ML estimates:

Task: estimate the ML-r2SCAN+rVV10 result for cubic Pt2 Se3 Tl1 (I-43d).
Answer: average speed of sound 1.53 km s⁻¹